Predictions of a model fitted to DFT for known or invented materials (not simulated directly)

AlNbO4 [C2/m], Al migration by the vacancy mechanism, charge: 3, path: the easiest by ML-r²SCAN on a learned potential's paths -> migration barrier 1.9 eV
a-Sn₁₆.₂W₈.₃Si₄.₃Hf₁.₈O₆₉.₄ by ML-r²SCAN+rVV10 (remark: a learned potential made the glass) -> modulus of elasticity in tension 80 GPa
CoScB amorphous alloy (atomic ratio Co:Sc:B = 60:19:21) by ML-r²SCAN (remark: a learned potential made the glass) -> density 6.6 g/cm^3
a-Si₂₄.₃Ti₉O₆₆.₇ by ML-r²SCAN+rVV10 (remark: a learned potential made the glass) -> density 2.5 g/cm^3
SrMoSiO5 [Pna21] by ML-r²SCAN+U -> estimated band gap Eg 1.2 eV
Li4Al20O31 [P1] by ML-r²SCAN -> clamped-ion permittivity ε∞ computed with the r2SCAN functional 3.0
Be₂HgP₂ [P3̄m1], at 300 kelvin by ML-r²SCAN -> isotopically pure κph 6 W/m·K
BaCa₂F₈Sr [I4/mmm] by ML-r²SCAN -> formation enthalpy -3.9 eV per atom
HS₂Tb [P2₁/m], H_{S} by an ML model of the study of a defect (r²SCAN+rVV10, against HSE06's band edges) (remark: further charges may be stable) -> E_form (mid-gap Fermi level, growth conditions favoring the defect) 1.8 eV
W₃Os on amorphous HfO₂ by ML-r²SCAN (remark: a learned potential made the glass; this method failed a lab check) -> Φm,eff 4.0 eV
Ni₃S₂ [R32], (101̄1)-oriented surface by ML-r²SCAN -> work function 4.7 eV
Ba₃In₈Si₈Sr [I4/mmm] by ML-r²SCAN -> room-temperature resistivity 62 μΩ·cm